Machine-learning estimates, not calculations

crystal, space group, case, theory, remark, result
4H-SiC, -, As on C's site next to Mg on Si's site, surrogate HSE06, shallow levels aren't counted, (+1/0) level measured from the valence band maximum 0.51 eV
wurtzite GaN, P63mc, Sb_Ga substitutional defect and a single Mn interstitial side by side, ML-predicted HSE06, shallow levels aren't counted, energy of the +2/+1 transition above the valence band top 2.8 eV
β-Si3N4, P63/m, scandium atom occupying a silicon site paired with tin on the silicon site, estimated HSE06, shallow levels aren't counted, transition level above valence band (0/-1) 0.67 eV
monoclinic ZrO2, P21/c, P on Zr's site next to Si on Zr's site, estimated HSE06, shallow levels aren't counted, (+3/+2) level measured from the valence band maximum 0.21 eV
HfZrO4, Pc, "C on O's site next to interstitial Cu, an ordered alloy", ML-estimated HSE06, shallow levels aren't counted, thermodynamic +3/+1 level above the valence band 2.77 eV
rock-salt MgO, -, Li on Mg's site next to Nb on Mg's site, surrogate HSE06, shallow levels aren't counted, thermodynamic 0/-1 level above the valence band 5.81 eV
α-quartz SiO2, -, As on O's site next to interstitial N, ML-estimated HSE06, shallow levels aren't counted, +4/+3 charge-state transition energy above the VBM 0.01 eV
hexagonal La2O3, -, 1NN complex of an interstitial K atom with the Sc-on-La substitution, surrogate HSE06, shallow levels aren't counted, transition level above valence band (0/-1) 5.21 eV
zinc-blende GaAs, F-43m, complex of I on the As site and a Re atom occupying a Ga site, estimated HSE06, shallow levels aren't counted, +1/0 ionization level above the VBM 1.29 eV
monoclinic HfO2, P21/c, Ba at a site normally held by Hf adjacent to a single Co interstitial, ML-estimated HSE06, shallow levels aren't counted, thermodynamic +1/0 level above the valence band 1.85 eV
monoclinic Ga2O3, -, defect pair of a germanium-on-gallium substitution and a vanadium interstitial defect, surrogate HSE06, shallow levels aren't counted, transition level ε(2+/3+) measured from the VBM 2.78 eV
zircon-type ZrSiO4, -, nearest-neighbour pair of La at a site normally held by Zr and Sn at a site normally held by Si, ML-HSE06, shallow levels aren't counted, transition level above valence band (-1/-2) 6.14 eV
wurtzite AlN, -, Mg_Al-N_i complex, ML-HSE06, shallow levels aren't counted, thermodynamic -2/-4 level above the valence band 5.42 eV
wurtzite ZnO, P63mc, C on Zn's site next to Y on Zn's site, ML-HSE06, shallow levels aren't counted, transition level above valence band (+3/+1) 1.69 eV
α-Al2O3, R-3c, single Zn atom replacing Al in the first coordination shell of a single O interstitial, ML-predicted HSE06, shallow levels aren't counted, transition level above valence band (+2/+1) 0.16 eV
"In0.5Ga0.5As, with In and Ga in alternate (001) planes (the real alloy is mostly random)", -, F on As's site next to Te on As's site, ML-HSE06, shallow levels aren't counted, (+3/+1) level measured from the valence band maximum 0.09 eV